Neural-network predictions for real and hypothetical materials (not calculations)

* Li2MgO2 (P42/nmc), (110) surface: ML-r2SCAN meta-GGA ionization energy 4.59 eV